| formula | functional | remark | estimated band gap Eg including band-tail states [eV] |
|---|---|---|---|
| amorphous 31.8La₂O₃·23.3Al₂O₃·45SiO₂ | ML-r2SCAN meta-GGA | a learned potential made the glass | 4.38 |
| amorphous Ge₀.₅₂Mg₀.₄₂Y₀.₀₆O₀.₈₉₁N₀.₄₃₉ | ML-r2SCAN meta-GGA | a learned potential made the glass | 2.80 |